Approximate values from a learned model for materials that may not exist (not first-principles results):

PrMg3P3 (P63/mmc) | ML-HSE | electronic dielectric constant: 8
gold chromium selenide (AuCr$_2$Se$_4$) (Fd-3m) | ML-r²SCAN (remark: without LO-TO splitting) | highest phonon wavenumber at q = 0 (without LO–TO splitting): 272 cm^-1
PbSe$_2$BrF$_{13}$ (R3) | ML-HSE | electronic dielectric constant: 2.4
amorphous Ta$_2$O$_5$-La$_2$O$_3$-ZrO$_2$ (molar ratio 43.7:34.8:21.4) | ML-r2SCAN+rVV10 (remark: a learned potential made the glass) | E-modulus: 91 GPa